Machine-learning estimates, not calculations

| crystal | space group | system | theory | result |
|---|---|---|---|---|
| β-Ga2O3 | - | interstitial Ni beside a Mg atom occupying a Ga site | surrogate HSE06 | binding energy (positive if they attract) (Mg_Ga(0) + Ni_i(+2) → Mg_Ga–Ni_i(+2)) 0.52 eV |
| rhombohedral LaAlO3 | - | one Co atom in an interstitial position next to one N atom in place of a host O atom | ML-HSE06 | binding energy (positive if they attract) (between neutral defects) 3.01 eV |
| wurtzite AlN | P63mc | Mn substituting for Al beside Ca on the Al site | ML-estimated HSE06 | pair binding energy for a Fermi level at the conduction band's bottom -0.51 eV |
| diamond cubic Si | - | 1NN complex of one Fe atom in an interstitial position with As substituting for Si | ML-predicted HSE06 | complex binding energy with E_F at the valence band's top -0.45 eV |